Machine-learning estimates, not calculations

At the ML-estimated r2SCAN+rVV10 level, Pnnm InS(100) on F-43m ZnSe(110) shows a work of separation of 0.6 J/m2. According to ML-estimated r2SCAN+rVV10, a Ca(111) coating on B-type pentoxide-type Ta2O5(110) (remark: this method failed a lab check: a work of adhesion's change between two substrates) has a work of separation of 2.1 J/m2. At the ML-estimated r2SCAN+rVV10 level, tetragonal Nb5Te4(110) on monoclinic Bi2O3(010) (remark: this method failed a lab check: work of separation) shows a work of separation of 0.5 J/m2. At the ML-estimated r2SCAN+rVV10 level, rhombohedral B13C2(01-12) on rhombohedral Ba3As2O8(0001) (remark: this method failed a lab check: work of separation) shows a work of separation of 0.9 J/m2. According to ML-estimated r2SCAN+rVV10, a Sc(0001) coating on X2 oxyorthosilicate-type Y2SiO5(001) (remark: this method failed a lab check: a work of adhesion's change between two substrates) has a work of separation of 1.6 J/m2. According to ML-estimated r2SCAN+rVV10, trigonal CuScS2(11-20) on trigonal Pr2O3(0001) has a work of separation of 1.1 J/m2. At the ML-estimated r2SCAN+rVV10 level, Pd(111) on SrO-ended SrTiO3(001) (cubic perovskite structure) (remark: this method failed a lab check: a work of adhesion's change between two substrates) shows a work of separation of 1.1 J/m2. At the ML-estimated r2SCAN+rVV10 level, P6/mmm YCo5(10-10) on P63/mmc C(0001) shows a work of separation of 1 J/m2. According to ML-estimated r2SCAN+rVV10, Fm-3m AgCl(110) on P4mm PbTiO3(100) has a work of separation of 0.9 J/m2. At the ML-estimated r2SCAN+rVV10 level, cubic Pd3Sn(100) on L21 Co2FeAl(111) shows a work of separation of 3.5 J/m2. At the ML-estimated r2SCAN+rVV10 level, fcc Co(100) on cubic NbN(100) shows a work of separation of 2.6 J/m2. According to ML-estimated r2SCAN+rVV10, Im-3m W(100) on Fm-3m ThN(100) has a work of separation of 3.1 J/m2. According to ML-estimated r2SCAN+rVV10, TiO2(101) (I41/amd) on rhombohedral RbHoO2(10-14) has a work of separation of 1 J/m2. At the ML-estimated r2SCAN+rVV10 level, F-43m GaP(100) on Fd-3m La2Sn2O7(100) shows a work of separation of 3.1 J/m2. According to ML-estimated r2SCAN+rVV10, β-Mo2N(001) on cubic MgAg(110) has a work of separation of 2.3 J/m2. According to ML-estimated r2SCAN+rVV10, trigonal Tm2O2S(0001) on trigonal AlPO4(0001) has a work of separation of 1.4 J/m2.